ML-r²SCAN gives AlInGaAs$_{3}$ in Cc, no. 9 a largest longitudinal e of 0.1 C/m².
ML-r²SCAN gives NaH$_{2}$PO$_{4}$ in Pna2$_{1}$, no. 33 a largest longitudinal e of 0.3 C/m².
ML-r²SCAN predicts that ordered Cd$_{0.2}$Mg$_{0.8}$O in I$\bar{4}$m2, no. 119 has a largest longitudinal e of 1.0 C/m².
ML-r²SCAN gives MgNiO$_{2}$ in Pna2$_{1}$, no. 33 a largest longitudinal e of 1.5 C/m².
ML-r²SCAN gives BaSr(PO4)F in Cc a largest longitudinal e of 0.3 C/m².
ML-r²SCAN gives Mg$_{3}$Se$_{2}$S in Cc, no. 9 a largest longitudinal e of 0.3 C/m².
ML-r²SCAN gives CaIn2O4 in P4122 a largest longitudinal e of 0.0 C/m².
ML-r2SCAN+U and HSE06 predicts that CuZrNbO$_{6}$ in P4$_{2}$nm, no. 102 has a largest longitudinal e of 0.6 C/m².
ML-r²SCAN gives Li$_{2}$Ga$_{2}$TeS$_{3}$ in P2$_{1}$, no. 4 a largest longitudinal e of 0.2 C/m².
ML-r2SCAN+U and HSE06 predicts that RaLaScMoO$_{6}$ in Pc, no. 7 has a largest longitudinal e of 0.3 C/m².
ML-r²SCAN predicts that ScO$_{2}$ in Pmc2$_{1}$, no. 26 has a largest longitudinal e of 0.9 C/m².
ML-r2SCAN+rVV10 and r2SCAN predicts that MgGa$_{4}$TeSe$_{2}$S$_{4}$ in Cc, no. 9 has a largest longitudinal e of 0.2 C/m².
ML-r²SCAN predicts that Pr4NO3Cl3 in P63mc has a largest longitudinal e of 0.3 C/m².
ML-r2SCAN and PBEsol+U predicts that CrAuS₂ in R3m has a largest longitudinal e of 0.2 C/m².
ML-r²SCAN gives AgZnInS3 in Cm a largest longitudinal e of 0.3 C/m².
ML-r²SCAN gives CoO$_{2}$ in Pmc2$_{1}$, no. 26 a largest longitudinal e of 0.2 C/m².
ML-r2SCAN and HSE06 predicts that SiF$_{4}$ in F$\bar{4}$3m, no. 216 has a largest longitudinal e of 0.1 C/m².
ML-r2SCAN+rVV10 and r2SCAN gives MgZn$_{2}$Se$_{3}$ in Imm2, no. 44 a largest longitudinal e of 0.1 C/m².
ML-r²SCAN predicts that NaB3O5 in Pna21 has a largest longitudinal e of 0.4 C/m².
ML-r²SCAN gives K$_{2}$PbAs$_{4}$O$_{12}$ in I$\bar{4}$, no. 82 a largest longitudinal e of 0.5 C/m².
ML-r²SCAN predicts that LiH$_{2}$PO$_{4}$ in Pna2$_{1}$, no. 33 has a largest longitudinal e of 0.3 C/m².
ML-r²SCAN gives Na$_{5}$Ho$_{4}$Ge$_{4}$O$_{16}$F in I$\bar{4}$, no. 82 a largest longitudinal e of 0.2 C/m².
ML-r²SCAN predicts that tetragonal Lu$_{2}$Ge$_{2}$O$_{7}$ has a largest longitudinal e of 0.0 C/m².
ML-r2SCAN and HSE06 predicts that CoCa$_{3}$Cu$_{2}$O$_{6}$ in C2, no. 5 has a largest longitudinal e of 0.3 C/m².